Note: every value here is a machine-learned estimate of the named method's result; none was calculated or measured. Some random noise has been added.

The ML-estimated HSE06 result for the defect-defect binding energy of substitutional W on the Ge site as a nearest neighbour of an extra Pt atom between lattice sites in Ge (remark: all defects neutral) is 1.4 eV.
[ML-estimated r2SCAN] The interfacial segregation energy (energy at the preferred interface site, taking the semiconductor interior as zero) for the Li/Ge(001) heterointerface hosting the Na_i defect (remark: an idealized interface) is -0.4 eV.
The value we adopt for the ML-estimated r2SCAN segregation energy (minimum dopant energy over interface sites minus its energy within the semiconductor) of interstitial Hf where Ir2Si meets SiGe(110) (remark: an idealized interface) is -3.4 eV.
In the case of the first-neighbour pair formed by substitutional Mo on the Zr site and Na on the Zr sublattice in monoclinic ZrO2, the neutral-state binding energy from ML-estimated HSE06 is 2.73 eV.
The table lists the ML-estimated HSE06 neutral-state binding energy for anatase TiO2 containing one Ag atom in place of a host Ti atom and interstitial Ni as nearest neighbours as 3.9 eV.
For a system consisting of a layer of Ba(110) on a substrate of VC(110) (rock salt structure) with 2.8 B atoms per square nanometre sandwiched between them (remark: not checked against measurements), the ML-estimated r2SCAN work of separation (relaxed separated slabs minus the joined interface, per unit area, with the impurity on its preferred side) is 1.7 J/m².
For reference, the ML-estimated HSE06 complex binding energy (sum of the two neutral formation energies minus that of the neutral pair) for a pair of adjacent defects in fluorite CeO2 comprising C occupying one Ce site and the B interstitial is 4.2 eV.
Q: What is the ML-estimated r2SCAN segregation energy (best interface site versus semiconductor bulk, negative values favour pile-up) for the Zn_i defect at the interface of Ge(001) with an overlayer of ZrGe2 (remark: an idealized interface)? A: -2.0 eV.
The ML-estimated r2SCAN prediction for the dopant segregation energy (positive if the dopant prefers the semiconductor interior to every interface site) of a single Zn interstitial placed at the Y2In-on-SiGe(001) interface (remark: an idealized interface) is about -2.8 eV.
According to ML-estimated r2SCAN+rVV10, the relaxed work of separation for Mo(110) deposited over Cl at 6.1 atoms per nm² on Ti-ended PbTiO3(100) (tetragonal perovskite structure) (remark: this method failed a lab check: a work of adhesion's change between two substrates) equals about 0.6 J/m².
For the pair binding strength (energy by which the neutral pair lies below its separate neutral constituents) of Sc at a site normally held by W next to P at a site normally held by S in monolayer WS2, ML-estimated HSE06 yields 0.64 eV.
At the ML-estimated r2SCAN level, the minimum segregation energy (interface minus semiconductor interior, at the most favourable site) for an interface between LaGe and Si(110) containing one Na atom in an interstitial position (remark: an idealized interface) is about -1.6 eV.
According to ML-estimated HSE06, the neutral-pair binding energy for one C atom in an interstitial position next to interstitial S in CaF2 (Fm-3m) equals 4.4 eV.
As for a substitutional Ga atom where Ca (fcc) meets SiGe(110) (remark: an idealized interface), the segregation energy per dopant atom with ML-estimated r2SCAN comes out at -0.6 eV.
Result for an interface holding Mn at a coverage of 0.14 ML between Ir(111) and tetragonal zirconia-type HfO2(101) (remark: not checked against measurements), ML-estimated r2SCAN level, relaxed work of separation: 1.0 J/m².
The segregation energy per dopant atom obtained with ML-estimated r2SCAN for a single Ni interstitial at the Si(001) face beneath a layer of Sb (remark: an idealized interface) is about -0.4 eV.
For the bulk-to-interface transfer energy (dopant energy at the best interface site minus that in the semiconductor) of one S atom in an interstitial position at the plane of contact between amorphous Y0.9Hf0.1O1.55 and SiGe3(001) (remark: an idealized interface; a learned potential made the glass), ML-estimated r2SCAN yields -0.6 eV.
